Output of a DFT surrogate for materials that may not exist (not simulated directly)

Compound & Symmetry & Theory & Result \\
\hline
Co$_3$Ta$_2$Si$_4$ & Cmcm, #63 & ML-r2SCAN, quasi-harmonic to first order & mean linear thermal expansion coefficient at room temperature from r2SCAN 7.8 10⁻⁶/K \\
Rh$_2$Sn & Pnma, #62 & ML-r²SCAN & mean linear CTE at room temperature 10.3 10⁻⁶/K \\
ordered AlSb$_{0.5}$P$_{0.5}$ & R3, #146 & ML-r2SCAN, quasi-harmonic to first order & mean linear thermal expansion coefficient at room temperature from r2SCAN 4.5 10⁻⁶/K \\
Sc$_5$Sn$_2$Ir$_3$ & R$\bar{3}$m, #166 & ML-r2SCAN, quasi-harmonic to first order & mean linear thermal expansion coefficient at room temperature from r2SCAN 10.7 10⁻⁶/K \\
Lu$_2$TiGa$_2$Mo$_3$C$_3$ & P3m1, #156 & ML-r²SCAN & mean linear CTE at room temperature 7.1 10⁻⁶/K \\
La8NiRh2C & P2/m & ML-r2SCAN, quasi-harmonic to first order & mean linear thermal expansion coefficient at room temperature from r2SCAN 8.8 10⁻⁶/K \\
TiBTe$_3$S$_3$ & P$\bar{3}$m1, #164 & ML-r2SCAN, quasi-harmonic to first order & mean linear thermal expansion coefficient at room temperature from r2SCAN 16.9 10⁻⁶/K \\
FrCs$_2$S$_2$F$_{11}$ & Fm$\bar{3}$m, #225 & ML-r2SCAN, quasi-harmonic to first order & mean linear thermal expansion coefficient at room temperature from r2SCAN 32.9 10⁻⁶/K \\
MoAs$_2$Te$_2$ & P3m1, #156 & ML-r2SCAN+rVV10 & mean linear CTE at room temperature 8.8 10⁻⁶/K \\
CdGe(PO$_4$)$_2$ & C2/c, #15 & ML-r²SCAN & mean linear CTE at room temperature 8.7 10⁻⁶/K \\
Y$_{11}$Zn$_9$Rh$_4$ & Cmmm, #65 & ML-r2SCAN, quasi-harmonic to first order & mean linear thermal expansion coefficient at room temperature from r2SCAN 13.3 10⁻⁶/K \\
ScLi2Al & Fm-3m & ML-r2SCAN, quasi-harmonic to first order & mean linear thermal expansion coefficient at room temperature from r2SCAN 21.0 10⁻⁶/K \\